{"formula": "La4Te2C2Se", "sg": "C2/m", "xc": "ML-r2SCAN+rVV10", "plasma energy ħω_p [eV]": 1.3}
{"formula": "Y3TiAl8", "sg": "R3m", "xc": "ML-DFT (r2SCAN)", "plasma energy ħω_p [eV]": 2.6}
{"formula": "Ca2Rh4SbAs3", "sg": "P-4m2", "xc": "ML-DFT (r2SCAN)", "plasma energy ħω_p [eV]": 3.7}
{"formula": "TiGa3", "sg": "Pm-3m", "xc": "ML-r2SCAN, from the Fermi surface", "directionally averaged Drude plasma energy [eV]": 6.8}